| formula | symmetry | method | remark | result |
|---|---|---|---|---|
| glassy B13Cu15Hf4W68 | - | ML-DFT-r2SCAN | a learned potential made the glass | per-atom formation energy 0.28 eV per atom |
| NbCrN contact to 6H-SiC(0001) | - | ML-r²SCAN with HSE06 band edges | this method failed a lab check | electron barrier height 1.04 eV |
| K4BaYNp3S11 | R-3m | ML-r²SCAN+rVV10 | - | bulk modulus B_0 40.8 GPa |
| LaH2 contact to ZnS(001) | - | ML-DFT-r2SCAN | - | interface energy per unit area -1.72 J/m^2 |